Estimated by a model fitted to DFT

compound  space group  case  method  remark  result
β-Ga2O3  -  C_O-Be_i complex  surrogate HSE06  -  binding energy associated with C_O(0) + Be_i(+2) → C_O–Be_i(+2) 0.23 eV
4H-SiC  P63mc  Be on Si's site next to Sb on C's site  ML-HSE06  shallow levels aren't counted  +2/+1 thermodynamic level (from VBM) 0.23 eV
hexagonal La2O3  P-3m1  V_O defect with the Re_La substitutional defect as its nearest neighbour  ML-HSE06  shallow levels aren't counted  E(-2/-3) − E_VBM 4.93 eV
CdTe  F-43m  mobile interstitial N in charge state -1, zinc-blende  surrogate r2SCAN  -  migration barrier 0.9 eV
tetragonal SrTiO3  -  complex of Si in place of one Sr atom and Te substituting for O  surrogate HSE06  shallow levels aren't counted  +8/+6 transition level relative to the CBM (downward) 2.72 eV
Si2N2O  Cmc21  first-neighbour pair formed by the Ni interstitial and a vacant Si site  estimated HSE06  -  fixed-charge binding energy for v_Si(-4) + Ni_i(0) → v_Si–Ni_i(-4) 1.87 eV
cubic diamond (C)  -  Cl substituting for C next to interstitial K  ML-predicted HSE06  -  reaction energy gain for Cl_C(0) + K_i(+1) → Cl_C–K_i(+1) 1.41 eV
bulk hexagonal BN  -  nearest-neighbor pair of Nb on the B site and a Li_B substitution  ML-estimated HSE06  shallow levels aren't counted  transition level above valence band (+1/0) 1.4 eV
zinc-blende GaAs  F-43m  substitutional W on the Ga site in the first coordination shell of a single Sc atom replacing Ga  ML-estimated HSE06  shallow levels aren't counted  ε(+3/+2) − E_V 0.16 eV
HfO2  Pca21  Nb atom occupying a Hf site paired with a V_Hf vacancy  surrogate HSE06  -  binding energy (positive if they attract) (Nb_Hf(-1) + v_Hf(-4) → Nb_Hf–v_Hf(-5)) -0.47 eV
fluorite CaF2  -  Br_F-C_i complex  estimated HSE06  shallow levels aren't counted  transition level above valence band (+2/+1) 4.05 eV
zircon-type HfSiO4  -  La atom occupying a Hf site paired with P at an O site  ML-predicted HSE06  shallow levels aren't counted  E(+4/+2) − E_VBM 1.99 eV
monoclinic ZrO2  P21/c  complex of an Al_Zr substitution and a zirconium vacancy  estimated HSE06  -  binding energy associated with Al_Zr(-1) + v_Zr(-4) → Al_Zr–v_Zr(-5) 0.08 eV
In2O3  -  substitutional Cl on the O sublattice diffusing with a O vacancy [+1], bixbyite  surrogate HSE06  -  migration enthalpy 2.83 eV
zinc-blende ZnTe  -  nitrogen atom occupying a tellurium site next to titanium at a zinc site  estimated HSE06  -  energy released by the reaction N_Te(-1) + Ti_Zn(0) → N_Te–Ti_Zn(-1) 0.4 eV
α-quartz SiO2  -  N on O's site next to interstitial Cu  estimated HSE06  -  binding energy of the pair in charge state -2 -0.25 eV